Estimates, from a fitted model

Columns: ML-estimated resistivity ρ [μΩ cm]; ML-estimated enthalpy of formation ΔH_f [eV/atom]; ML-estimated polycrystalline bulk modulus [GPa]; ML-estimated Debye θ [kelvin]; ML-estimated highest zone-center phonon frequency [cm^-1]
Sn₄Te₃ (space group No. 166) = 79 -0.23 36.7 179 128
Hf₂AlGe = 51 -0.66 130 315 365
H₈NSr₁₀ = 39.8 -0.45 25.0 237 758
Sc₅Ge₄S (space group No. 87) = 78 -1.2 97 419 333
PtZnO₂ (space group No. 166) = 9.1 -1.1 200 354 647
LiCr₂N = 90 -0.51 145 590 623
YPdSi = 70 -1.0 118 327 322
LuNi₃Si = 73 -0.66 149 332 382
DyScCo₆Sn₆Hg₃ = 107 -0.28 109 286 286
ErWGe₄ (space group No. 55) = 121 -0.36 118 320 269
Ge₃Nb₄ = 119 -0.51 179 421 327
EuGaRh = 68 -0.75 79 209 213
Gd2RuPt2 = 82 -0.9 134 215 203
Fe₂CuSe₄ = 426 -0.37 67 234 272
EuAl₉Ru₂ = 86 -0.48 103 398 416
Cd2Ir2O7 = 546 -1.1 200 407 662